Surrogate-model predictions

Calculations on P-3m1 ZrTe2(0001) on Pm-3m FeNi3(110) with ML-predicted r2SCAN+rVV10 yield a work of separation (WoS) of 1.76 J/m^2.

With ML-predicted r2SCAN+rVV10, we obtain for a film of Ta2C(01-11) on ZnO(10-10) (remark: this method failed a lab check: work of separation) a work of separation (WoS) of 2.52 J/m^2.